These calculated values have been blurred a little, so none is exact.

Next is Sr$_2$Ta$_2$O$_7$ (010) on a TiCoSb (110) substrate, where approximate r²SCAN+rVV10 puts the work of separation at about 0.6 J/m².
The approximate HSE number for the migration barrier (in all three dimensions) of Co migration by the interstitial mechanism in CaF2 (Fm-3m, fluorite-type, charge +2, unpaired electrons: 3) (remark: By the program's test, r2SCAN's top is a crossing of two electronic states, and not a smooth saddle) is about 2.50 eV.
Approximate r²SCAN+rVV10 puts the unrelaxed work of separation for 1L WSSe (Se side down) supported on Os (10$\bar{1}$0) at about 1.2 J/m².
The binding energy (positive if they attract) (between neutral defects) that approximate HSE assigns to C replacing O next to an O monovacancy (C$_\text{O}$–V$_\text{O}$) in alpha-Al$_2$O$_3$ is 1.37 eV.
Density functional theory with approximate PBE0 puts the transition level above valence band (+2/0) for N replacing O next to an In monovacancy (N$_\text{O}$–V$_\text{In}$) in cubic In$_2$O$_3$ at about 2.93 eV.
Here the segregation energy (from the interior of Si) for substitutional Be on Ge or Si sites at the Si$_{0.75}$Ge$_{0.25}$/Si(001) interface (1.69 x 10^14 cm^-2) (remark: the alloy is an ordered stand-in) is given by approximate HSE as about -0.32 eV.
This section concerns substitutional Se on Ge or Si sites at the Si$_{0.5}$Ge$_{0.5}$/Si(111) interface (1.95 x 10^14 cm^-2) (remark: the alloy is an ordered stand-in), whose segregation energy (from the interior of Si0.5Ge0.5) in approximate r²SCAN is about 0.0 eV.
At the approximate r²SCAN+rVV10 with HSE06 band edges level, the conduction offset (film less substrate) for CaZrO$_3$ (100) deposited on Bi$_2$GeO$_5$ (110) is about 1.48 eV.
At the approximate r²SCAN+rVV10 with HSE06 band edges level, the electron barrier from the lower sheet into the upper for the LaOBr/GeS vdW heterojunction is about 0.6 eV.
The approximate HSE functional places the segregation energy (from the interior of Si) for Br in an interfacial interstitial site of the Si$_{0.75}$Ge$_{0.25}$/Si(110) heterostructure (1.19 x 10^14 cm^-2) (remark: another sort of site lies lower; the alloy is an ordered stand-in) at -0.1 eV.
